Compound  Space group  Functional  Result
tetragonal Ag2 Ge1 Hg1 S4  I$\bar{4}$  ML-r2SCAN  electronic permittivity 7.69
rhombohedral Ca1 Mg1 P2 Se6  R3  ML-HSE06  electronic permittivity 5.52
rhombohedral gallium magnesium oxide GaMgO$_3$  R3  ML-HSE06  electronic permittivity 3.48
orthorhombic barium lutetium silver selenide BaLuAgSe$_3$  Cmcm  ML-r2SCAN and r2SCAN+rVV10  electronic permittivity 6.72
trigonal magnesium vanadium sulfide Mg$_2$VS$_3$  P$\bar{3}$m1  ML-r2SCAN  electronic permittivity by r2SCAN 6.14
tetragonal beryllium arsenide Be$_3$As$_2$  P4$_2$/nmc  ML-HSEsol  electronic permittivity 10.0
monoclinic Mg1 Nd1 O6 Si1 Y1  P2$_1$  ML-r2SCAN+U and HSE06  electronic permittivity 3.76
monoclinic magnesium vanadium oxide Mg$_2$V$_2$O$_7$  C2/m  ML-r2SCANh  electronic permittivity 3.87
Zn3Se2S  P21  ML-r2SCANh  electronic permittivity 5.77
triclinic Ag2 S3 Sn1 Sr1 Te1  P1  ML-r2SCAN and r2SCAN+rVV10  electronic permittivity 7.20
W3MoTe2Se6  P3m1  ML-r2SCAN  electronic permittivity by r2SCAN 13.0
monoclinic Mg2 O7 P1 V1  Cm  ML-HSE06, on the structure from r2SCAN  electronic permittivity 3.11
triclinic Co2 Li2 O16 Te1 W3  P1  ML-r2SCAN  electronic permittivity by r2SCAN 5.40
LiNaTiO3  C2/c  ML-HSE06  electronic permittivity 3.31
orthorhombic Cl1 F4 Rb1  Immm  ML-HSE06  electronic permittivity 2.23
trigonal barium zinc tin hydride BaZnSnH$_6$  P3  ML-r2SCAN  electronic permittivity 4.62
trigonal Ca3 Ga3 Ge2 Nb1 O14  P321  ML-HSE06  electronic permittivity 3.35
triclinic Al3 Ga1 O12 Sc2 Tm2  P$\bar{1}$  ML-HSE06  electronic permittivity 3.70
monoclinic sodium aluminum osmium oxide Na$_7$Al$_2$Os$_7$O$_{24}$  Pc  ML-r2SCAN  electronic permittivity by r2SCAN 9.7
NbSeF3  P2/c  ML-r2SCAN and r2SCAN+rVV10  electronic permittivity 4.37
monoclinic strontium iron chromium oxide SrFeCr$_2$O$_8$  C2/m  ML-HSE06  electronic permittivity 4.58
orthorhombic lanthanum copper bismuth oxide La$_7$Cu$_4$BiO$_{16}$  F222  ML-r2SCAN and HSE06  electronic permittivity 4.73
monoclinic Ag1 B1 Be2 Cu1 Tb1 Te6  C2/c  ML-r2SCAN  electronic permittivity 9.8
monoclinic potassium technetium oxide K$_5$TcO$_6$  C2/m  ML-HSE06  electronic permittivity 3.46
Ag2ZrCl6  R-3  ML-r2SCAN and r2SCAN+rVV10  electronic permittivity 3.88
MnCr2SiSe6  R3  ML-r2SCAN+U and HSE06  electronic permittivity 12.2
orthorhombic calcium gallium oxide CaGa$_2$O$_4$  Pnma  ML-r2SCAN  electronic permittivity by r2SCAN 3.93
orthorhombic strontium cobalt niobium oxide Sr$_4$CoNbO$_8$  Cmmm  ML-r2SCAN+U  electronic permittivity 4.58
trigonal lanthanum nickel iridium oxide LaNiIrO$_6$  P312  ML-r2SCAN+U and HSE06  electronic permittivity 6.90
monoclinic zinc aluminum telluride ZnAl$_4$Te$_7$  C2  ML-HSEsol  electronic permittivity 7.13
SbB7O12  P-1  ML-r2SCANh  electronic permittivity 2.66
orthorhombic Be1 Ge1 N2  Pna2$_1$  ML-HSE06  electronic permittivity 4.78